Pb on AlGaN2(0001) by ML-DFT (r2SCAN) => interfacial energy γ 1.37 J/m2
La₅Si₃ on top of 4H-SiC(0001) by ML-DFT (r2SCAN) => interfacial energy γ 1.51 J/m2
AuGa₂ on top of InAs(110) by ML-DFT (r2SCAN) => interfacial energy γ 0.55 J/m2
TaRu on 3C-SiC(001) by ML-DFT (r2SCAN) => interfacial energy γ 1.04 J/m2
TaRu on top of diamond(001) by ML-DFT (r2SCAN) => interfacial energy γ 3.47 J/m2
NbSi₂ on top of CdTe(001) by ML-DFT (r2SCAN) => interfacial energy γ 1.51 J/m2
ScCu₂Ga on top of Si(001), with interfacial Se by ML-DFT (r2SCAN) => interfacial energy γ 0.21 J/m2
TiPt₈ on top of InAlP₂(001) by ML-DFT (r2SCAN) => interfacial energy γ -0.13 J/m2
Mo₂C on top of ZnS(001) by ML-DFT (r2SCAN) => interfacial energy γ 1.52 J/m2
LaSi on AlN(000-1) by ML-DFT (r2SCAN) => interfacial energy γ 1.65 J/m2
Tm on ZnSe(001) by ML-DFT (r2SCAN) => interfacial energy γ -3.10 J/m2
Y₃Ge₅ on top of 3C-SiC(110) by ML-DFT (r2SCAN) => interfacial energy γ 1.86 J/m2